These calculated values have been blurred a little, so none is exact.

In this work, the E_seg per defect for the Cu Σ3(111) GB with O substituting for Cu at the tight site in a 7× supercell at the approximate r2SCAN (Ansatz, on a learned potential's structure, mesh ang: 32) level is about 0.4 eV.
Density functional theory with approximate HSE06 (Ansatz, on a learned potential's structure, coarse mesh) puts the E_seg per defect for a Σ3(112) grain boundary in W with C in hole 1, in a 2-fold cell at about -2.0 eV.
At the approximate r2SCAN (VASP, on a learned potential's structure, coarse mesh) level, the E_seg per defect for the Ir Σ3(111) grain boundary with C substituted at the loose site is -0.54 eV.
At the approximate r2SCAN (Ansatz, on a learned potential's structure, grain ang: 16, mesh ang: 48, relaxed ang: 11) level, the E_seg per defect for a Σ = 5 (210) boundary in copper containing sulfur in interstitial void 1 is -0.9 eV.
With the approximate r2SCAN (Ansatz, on a learned potential's structure, mesh ang: 32) functional, the E_seg per defect for a Σ11(113) grain boundary in Rh with C in hole 1 works out to about 0.01 eV.
The predicted E_seg per defect for the Ru(11-21) GB with O_i at site 1, using approximate r2SCAN (Ansatz, on a learned potential's structure, grain ang: 13, mesh ang: 32, relaxed ang: 9), is about -0.7 eV.
Here the E_seg per defect for a Σ19(331) boundary in rhodium with nitrogen occupying interstitial position 1 is given by approximate r2SCAN as -1.10 eV.
System: the Cu Σ11(113) grain boundary with O at interstitial site 1 and C substituted at the loose site; functional: approximate r2SCAN (VASP, on a learned potential's structure, coarse mesh); E_seg per defect: -0.78 eV.
Checked the approximate r2SCAN (VASP, on a learned potential's structure, mesh ang: 32) E_seg per defect for the Ru(10-12) GB with C_i at site 3 and got 0.16 eV.
